Estimates for ideal, clean interfaces

formula, method, remark, work of separation [J/m²]
fcc Au(100)/half-Heusler NbFeSb(110) junction, ML-r2SCAN+rVV10, this method failed a lab check: work of separation, 2.65